# Surrogate-model predictions for materials that may not exist

| Crystal | Space group | System | Functional | Remark | Result |
|---|---|---|---|---|---|
| hexagonal Cu$_6$MnGe | P$\bar{6}$m2, No. 187 | - | ML-DFT-r2SCAN | - | plasma frequency ω$_p$ 4.46 eV |
| orthorhombic Mg$_2$GeO$_4$ (magnesium orthogermanate) | Imma, No. 74 | N-for-O substitution (NO), in the growth that favours it most | ML-r2SCAN with HSE06 band edges | further charges may be stable | E$_{form}$ (E$_F$ at midgap) 3.11 eV |
| a-Si–Ta–Ti–O (17.5 at.% Si, 9.2 at.% Ta, 5.1 at.% Ti and 68.2 at.% O) | - | - | ML-DFT-r2SCAN | a learned potential made the glass | predicted bandgap with tail states 3.58 eV |
| Cu$_3$Au(111)–MoTe$_2$ monolayer interface | - | - | ML-r2SCAN+rVV10 with HSE06 band edges | this method failed a lab check | n-type barrier height 0.54 eV |
| triclinic BaTi$_6$Ni$_7$Au$_8$O$_{15}$ | P$\bar{1}$, No. 2 | - | ML-r2SCAN+U | - | mean linear CTE at room temperature 9.2 ×10⁻⁶ K⁻¹ |
| tetragonal LuMg$_2$ScIn$_2$Si$_2$Ge$_2$ | P4/mbm, No. 127 | - | ML-DFT-r2SCAN | - | plasma frequency ω$_p$ 3.78 eV |
| a-Y$_{0.6}$Lu$_{0.4}$O$_{1.5}$/SiGe heterojunction | - | - | ML-r2SCAN with hybrid band edges | a learned potential made the glass; this method failed a lab check | conduction band offset (barrier for electrons) 2.04 eV |
| AlFe2VO6 | R3 | - | ML-r2SCAN+U | - | K$_0$ 220 GPa |
| a-Al$_2$O$_3$ with an AuBe overlayer | - | - | ML-DFT-r2SCAN | a learned potential made the glass | unrelaxed interfacial separation energy per unit area 2.15 J m⁻² |
| orthorhombic PrCuSb$_2$ | Cmcm, No. 63 | - | ML-DFT-r2SCAN | - | plasma frequency ω$_p$ 4.63 eV |
| bilayer Ca$_2$CuO$_2$I$_2$ | - | - | ML-r2SCAN+rVV10 | this method failed a lab check | separation work 0.254 J m⁻² |
| cubic HfTcRhSn | F$\bar{4}$3m, No. 216 | - | ML-DFT-r2SCAN | - | electrical resistivity at 300 K 27.6 μΩ-cm |
| MnBr2 | P-3m1 | (01-12) surface | ML-r2SCAN+rVV10 | - | E$_{surf}$ 0.28 J m⁻² |
| orthorhombic Au$_8$SnS$_6$ | Pna2$_1$, No. 33 | (010)-oriented surface | ML-r2SCAN+rVV10 | - | E$_{surf}$ 0.46 J m⁻² |
| a-Sc–Al–Si–O (15.8 at.% Sc, 15 at.% Al, 7.7 at.% Si and 61.5 at.% O) | - | - | ML-DFT-r2SCAN | a learned potential made the glass | energy of formation per atom -3.30 eV atom⁻¹ |
| AuVNi14 | P4/mmm | - | ML-DFT-r2SCAN | - | predicted band gap 0.00 eV |
| amorphous La51Sc42Si7 oxide | - | - | an ML model of a learned potential | - | mass density (ρ) 5.08 g/cm³ |
| a-Si–Al–La–O (22.4 at.% Si, 9.2 at.% Al, 3.9 at.% La and 64.5 at.% O) | - | - | ML-DFT-HSE06 | a learned potential made the glass | predicted bandgap with tail states 5.69 eV |
| AuAl$_2$ on a Cd$_2$SeTe(110) substrate | - | - | ML-DFT-r2SCAN | - | interfacial energy γ 0.70 J m⁻² |
| a-GeAsTe (atomic ratio Ge:As:Te = 9:8:83) | - | - | ML-r2SCAN+rVV10 | a learned potential made the glass | modulus of elasticity 19.1 GPa |
| cubic Fe$_3$VTe$_4$ | P$\bar{4}$3m, No. 215 | temperature: 300 | ML-DFT-r2SCAN | - | average LTC at room temperature excluding isotope scattering, from r2SCAN Boltzmann transport calculations 4.9 W m-1 K-1 |
| NiAs on a diamond(111) substrate | - | - | ML-DFT-r2SCAN | - | interfacial energy γ 3.46 J m⁻² |
| rhombohedral Ba$_2$NF(10$\bar{1}$4) deposited on rhombohedral LiRhO$_2$(0001) | - | - | ML-r2SCAN+rVV10 with HSE06 band edges | - | valence band discontinuity ΔE$_v$ (positive if higher in the film) 1.68 eV |
| amorphous Si73W20La7 oxide | - | - | ML-r2SCAN with HSE06's shift | a learned potential made the glass; this method failed a lab check | predicted Tauc gap 4.66 eV |